Learned estimates of DFT results for real and hypothetical materials.

UTi6Nb6Br32Cl2 (R-3) | ML-r²SCAN+U+rVV10 | electron effective mass: 15 mₑ
NaAlS2 (P21/c, monoclinic) | ML-DFT-r2SCAN | electron effective mass: 0.3 mₑ
AlGaGe9Au2Se6 (Pca21, orthorhombic) | ML-r²SCAN+rVV10 | electron effective mass: 0.24 mₑ
RbAgCl4 (C2/c, monoclinic) | ML-r²SCAN+rVV10 | electron effective mass: 3 mₑ
RbLuMo2O8 (P-3m1, trigonal) | ML-DFT-r2SCAN | electron effective mass: 1.7 mₑ
Rb2ZnGeTe2Se2 (I-42m) | ML-r²SCAN+rVV10 | electron effective mass: 0.4 mₑ
PbC10N2H8Br2 (C2/m, monoclinic) | ML-r²SCAN+rVV10 | electron effective mass: 3 mₑ
C2H8Br3CuNO (P-1, triclinic) | ML-r²SCAN+rVV10 | electron effective mass: 14 mₑ
Cs2MnO3 (Fmm2, orthorhombic) | ML-r²SCAN+U | electron effective mass: 9 mₑ
MgTc2O8 (P-3m1, trigonal) | ML-r²SCAN+U+rVV10 | electron effective mass: 4 mₑ
K2Ga4O7 (P-31m) | ML-DFT-r2SCAN | electron effective mass: 0.3 mₑ
Na2Re3S6 (C2/c, monoclinic) | ML-r²SCAN+rVV10 | electron effective mass: 1.7 mₑ
KTlGe4MoS14 (Cc, monoclinic) | ML-r²SCAN+rVV10 | electron effective mass: 5 mₑ
bismuth(I) chloride (P21/c, monoclinic) | ML-r²SCAN+rVV10 | electron effective mass: 0.4 mₑ
Y2(SO4)3 (C2/c) | ML-DFT-r2SCAN | electron effective mass: 5 mₑ
C5H6CdCl3N3O2 (C2/c, monoclinic) | ML-r²SCAN+rVV10 | electron effective mass: 8 mₑ